These calculated values have been blurred a little, so none is exact.

In the case of the (S(Si) + F(i)) complex in Si, the binding energy of the complex (S(Si)[0] + F(i)[+] -> (S(Si)-F(i))[+], isolated defects minus complex) from approximate DFT-r2SCAN is about 1.73 eV.
Within the approximate r2SCAN (VASP, on a learned potential's structure, cutoff ev: 450, mesh ang: 32) approximation, the E_seg per defect for Ir Σ11(113) GB + P_Ir at the loose site takes the value -1.50 eV.
Note that the approximate r2SCAN+rVV10 with HSE06 band edges valence-band offset (Al2O3 minus Ca2V2O7) for the rhombohedral Al2O3(01-12)/triclinic Ca2V2O7(100) heterointerface is about 1.1 eV.
Going by approximate dielectric-dependent hybrid+SOC, the conduction-band offset (SrTiO3 minus Ba0.5Sr0.5TiO3) for Ba0.5Sr0.5TiO3/SrTiO3 on Ba0.5Sr0.5TiO3(001) (remark: this method failed a lab check: barrier for electrons) should be about 0.06 eV.
[approximate DFT-r2SCAN] The lowest calculated energy vs. the NN pair (charge +2, separation 3.73 Å) for Ge on Ga's site next to S on N's site in wurtzite GaN (P63mc) is -0.54 eV.
For reference, the approximate DFT-HSE06 E(Si site, interior of Si) − E(main interface site) for Pb in place of Si at the interface of GaP on Si(001) (1.69×10¹⁴ per cm²) is -0.01 eV.
As for the Co Σ5(210) GB with S inserted into cavity 1, the E_seg per defect with approximate r2SCAN (Ansatz, mesh ang: 32) comes out at -1.97 eV.
For a system consisting of the (Al(B) + Mg(B)) complex in h-BN (remark: Al_B–Mg_B(0) has rearranged away from the named sites; Al_B–Mg_B(-1) is lower with its parts further apart), the approximate DFT-r2SCAN acceptor ionization energy (-/0) is about 1.6 eV.
Q: What is the approximate r2SCAN+rVV10 with HSE06 band edges valence-band offset (MoSi2N4 minus BiOI) for BiOI/MoSi2N4 bilayer (remark: this method failed a lab check: barrier for holes)? A: 0.35 eV.
The approximate r2SCAN with hybrid band edges prediction for the valence-band offset (4H-SiC minus P0.6Zr0.4O2.3) of amorphous P0.6Zr0.4O2.3 on 4H-SiC (remark: a learned potential made the glass) is about 2.32 eV.
System: interfacial P-site N in the In0.5Al0.5P/In0.5Ga0.5P(001) heterostructure (sheet concentration of 1.55×10¹⁴ atoms/cm²); functional: approximate DFT-HSE06; ΔE_seg (In0.5Ga0.5P bulk → interface): about -0.6 eV.
For the binding energy of the complex (neutral pair from neutral constituents, isolated defects minus complex) of the (Al(Hf) + N(O)) complex in HfO2 (Pca2_1, No. 29), approximate DFT-HSE06 yields 1.77 eV.
Within the approximate DFT-HSE06 approximation, the binding energy of the complex (neutral pair from neutral constituents, isolated defects minus complex) for the (v(O) + v(O)) complex in rutile GeO2 takes the value about 0.90 eV.
For reference, the approximate DFT-HSE06 binding energy of the complex (neutral pair from neutral constituents, isolated defects minus complex) for the (Ge(Si) + O(i)) complex in β-Si3N4 (P6_3/m, No. 176) is -0.2 eV.
The value we adopt for the approximate DFT-r2SCAN 3D migration barrier of migration of the Zn interstitial in ordered Si0.5Ge0.5 (F-43m, No. 216, ordered zinc-blende, neutral charge state) is about 0.9 eV.
Density functional theory with approximate DFT-r2SCAN puts the (0/+) charge transition level above the VBM for Y on Hf's site next to a vacancy of O in monoclinic HfO2 (P21/c) at 3.37 eV.
